| Compound | Symmetry | Case | Functional | Remark | Result |
|---|---|---|---|---|---|
| Sn2ZnSc8N | I4mm | - | ML-r²SCAN | - | elastic constant C13 49 GPa |
| AgCr2O5 | C2/m | - | ML-r²SCAN | - | E(lowest non-FM order) − E(FM) -8 meV per magnetic atom |
| Rh6Zn3MnTa2 | Fmm2 | - | ML-r²SCAN | - | absorption cross section per unit volume of a small sphere in water from 400 to 700 nm 9.6 μm²/μm³ |
| Mg2SiO4 | Pnma | B on Si's site | ML-r²SCAN with HSE06 band edges | further charges may be stable | charge-state transition level (0/−1) under the CBM 4.82 eV |
| PbCs2Te4 | P-1 | - | ML-r²SCAN+rVV10 shifted to the HSE06 gap | - | direct optical absorption coefficient α at λ = 589 nm 24.0 per μm |
| Ca6W6C | P4/mmm | - | ML-r²SCAN | - | density of states at the Fermi level 0.64 per eV per atom |
| CaY5Mg6 | Immm | - | ML-r²SCAN | - | lowest plasmon energy ħω_pl 11.2 eV |
| Al2MgMn | P4/mmm | - | ML-r²SCAN | - | lowest of the three principal unscreened plasma energies 4.64 eV |
| Ga2La3Ba3 | Cmcm | - | ML-r²SCAN | - | predicted electronic band gap Eg with SOC included 0.00 eV |
| Al4Hf2Gd2O13 | P2_1/c | - | ML-HSE | - | mean atomic volume 11.4 Å³/atom |
| Li3YB2O6 | P2_1/c | - | ML-r²SCAN | - | highest polar longitudinal optical phonon frequency 1418 1/cm |
| CoSbS2 | Cc | - | ML-r²SCAN shifted to the HSE06 gap | - | long-wavelength birefringence 0.40 |
| NiRh5Ir6 | Immm | - | ML-r²SCAN | - | reflectivity at the dip wavelength 74.2 % |
| In2YN3 | Pmn2_1 | - | ML-r²SCAN | - | net magnetization 0.000 μB/atom |
| Bi4Sn6Sr2BaP2 | P-4 | - | ML-r²SCAN+rVV10 and r²SCAN | - | IIR of the strongest band 1170 km/mol |
| CdHgMg2S4 | I-42m | - | ML-r²SCAN | - | electron polaron binding energy 32 meV |
| ScCe2N3 | P-6m2 | - | ML-r²SCAN | - | optical reflectivity R at 450 nm 28.2 % |
| Sr5Sb2O10 | Cmc2_1 | - | ML-r²SCAN | - | splitting of the top two valence bands 0.002 eV |
| Rb2Ge4O9 | P6_3/m | - | ML-r²SCAN | - | vibrational energy at 0 K 69.9 meV atom⁻¹ |
| Co3Ge3Au | Ama2 | - | ML-r²SCAN | - | DOS spin polarization at EF 2 % |
| ZnCu6Al6 | Immm | - | ML-r²SCAN | - | elastic constant C11 208 GPa |
| RuReBaB2 | I-4m2 | - | ML-r²SCAN | - | net magnetization 0.003 μB/atom |
| CsAs5Se8 | C2/m | - | ML-r²SCAN | - | highest polar longitudinal optical phonon frequency 265 1/cm |
| Ir15Os3W14 | Pmma | - | ML-r²SCAN | - | mean imaginary part of the interband dielectric function from 800 to 2500 nm 42.1 |